Estimated by a model fitted to DFT

surrogate HSE06 run on α-Al2O3, -5 state of Al-site Li with an adjacent Al vacancy finished: long-range migration barrier = 2.16 eV
ML-HSE06 run on bulk 2H-MoS2, complex of substitutional As on the S site and an interstitial S atom at nearest-neighbour separation finished: complex binding energy, As_S(-1) + S_i(0) → As_S–S_i(-1) = 0.32 eV
ML-estimated HSE06 run on wurtzite GaN, Ag on the Ga site next to an As atom occupying a N site (remark: shallow levels aren't counted) finished: location of ε(+1/0) above the valence band edge = 0.58 eV
estimated HSE06 run on β-Ga2O3 (C2/m), Sn on Ga's site next to interstitial Mn (remark: shallow levels aren't counted) finished: transition level above valence band (+2/+1) = 3.15 eV
ML-HSE06 run on α-quartz SiO2, B_Si-Cd_Si complex (remark: shallow levels aren't counted) finished: thermodynamic charge transition level (-2/-3) from the valence band = 4.69 eV
ML-estimated HSE06 run on bixbyite Y2O3, Sc occupying one Y site as a nearest neighbour of the Mn interstitial finished: Fermi-level-dependent binding energy at mid-gap = 0.42 eV
surrogate HSE06 run on ZrO2, mobile interstitial Re [+3], monoclinic finished: migration barrier = 2.95 eV
ML-estimated HSE06 run on zinc-blende GaSb (F-43m), As on Sb's site next to F on Sb's site finished: binding energy of the pair in charge state +2 = 0.11 eV
surrogate HSE06 run on monoclinic HfO2 (P21/c), nearest-neighbour pair of Ti at a site normally held by Hf and a single Cu atom replacing Hf finished: binding energy when E_F lies at the conduction band's bottom = -0.73 eV
surrogate HSE06 run on zinc-blende ZnTe, Br on Te's site next to Ti on Zn's site (remark: shallow levels aren't counted) finished: ε(+2/+1) above the valence band maximum = 0.29 eV
ML-predicted HSE06 run on zinc-blende InP (F-43m), first-neighbour pair formed by one N atom in place of a host P atom and the Sn_In substitutional defect finished: stabilization energy of the pair in N_P(0) + Sn_In(+1) + 2 e⁻ → N_P–Sn_In(-1) = 0.02 eV
estimated HSE06 run on wurtzite ZnO (P63mc), nearest-neighbor pair of Zr in place of one Zn atom and Ga at an O site finished: binding energy (positive if they attract) (Fermi level at the conduction band's bottom) = 1.5 eV